compound  symmetry  functional  remark  estimated change in band gap per unit volumetric strain [eV]
monoclinic K₃VO₃Se  P2₁/m, #11  ML-DFT-r2SCAN  -  -0.52
BaCaMgSb2  Cmc21  ML-r²SCAN+rVV10  -  3.36
rhombohedral CaSr₂(PO₄)₂  R3̄m, #166  ML-DFT-r2SCAN  -  -4.97
triclinic V₃B(PO₄)₆  P1, #1  ML-DFT-r2SCAN  -  -1.40
trigonal LiInThCl₆  P3̄1c, #163  ML-r²SCAN+rVV10  -  4.13
trigonal AgInS₂Se₆  P3̄1c, #163  ML-r²SCAN+rVV10  -  0.77
RbLi2(NH2)3  Cmcm  ML-r²SCAN+rVV10  -  -3.05
trigonal BaSiTeO₆  P3̄1c, #163  ML-DFT-r2SCAN  -  -5.40
monoclinic In₄Si₃Se₆  Pm, #6  ML-r²SCAN+rVV10  -  2.70
orthorhombic Sr₂Sc₄BiSbO₁₂  Fdd2, #43  ML-DFT-r2SCAN  -  -1.63
monoclinic Ga₂SiGeO₇  C2/m, #12  ML-DFT-r2SCAN  -  -9.78
monoclinic Si₆H₆N₂O₂  P2₁/c, #14  ML-r²SCAN+rVV10  -  2.21
orthorhombic Mg₂MnO₄  Cmmm, #65  ML-r²SCAN+U  -  -1.94
monoclinic CrP₂Se₈  C2/c, #15  ML-DFT-r2SCAN  -  0.97
orthorhombic rubidium zinc fluoride (RbZnF₃)  Pnma, #62  ML-DFT-r2SCAN  -  -3.14
monoclinic diarsenic trisulfide (As₂S₃)  C2/m, #12  ML-r²SCAN+rVV10  -  0.28
orthorhombic C₁₂H₈Cl₂As₄Mg  Fdd2, #43  ML-r²SCAN+rVV10  -  1.31
monoclinic La₂PdSiO₆  C2/c, #15  ML-DFT-r2SCAN  -  -1.74
MgGa2PbAs4  I-42m  ML-r²SCAN+rVV10  -  -5.16
monoclinic CaYLiTeSe₂  Cc, #9  ML-r²SCAN+rVV10  -  2.46
monoclinic YGa₂AlS₆  C2/c, #15  ML-DFT-r2SCAN  -  -0.38
Cd2MnTm2S6  C2/m  ML-DFT-r2SCAN  4f levels left out  2.98
Mg9Ge5  R-3  ML-DFT-r2SCAN  -  -0.33
monoclinic Cs₄LaGa₃Pb₂O₁₂  P2₁, #4  ML-DFT-r2SCAN  -  -2.13